# Values estimated by a neural network for known or invented materials (not simulated directly)

With ML-r2SCAN, we obtain for the (113) V₂Mg₃Ca₆O₁₄ surface [P4mm, #99] (from the bulk band edges) an ionization potential of 4.96 eV. With ML-r2SCAN+U, we obtain for the (010) TaCrRa₂O₆ surface [P2₁/c, #14] (from the bulk band edges) an ionization potential of 5.36 eV. Calculations on the (010) LaMg₂SbO₆ surface [P2₁/c, #14] (from the bulk band edges) with ML-HSE06 yield an ionization potential of 7.53 eV. Calculations on the (001) CuLaBaTe₃ surface [Cmcm, #63] (from the bulk band edges) with ML-HSE06 yield an ionization potential of 4.94 eV.